Estimated by a model fitted to DFT

- o-HfO2 in Pca21, #29, Y on the Hf site neighboring a vanadium interstitial: estimated HSE06 (remark: shallow levels aren't counted) transition level below conduction band (+1/0) 2.62 eV
- h-BN in P63/mmc, Zn replacing a B atom next to interstitial H: ML-HSE06 (remark: shallow levels aren't counted) energy of the 0/-2 transition below the conduction band bottom 0.95 eV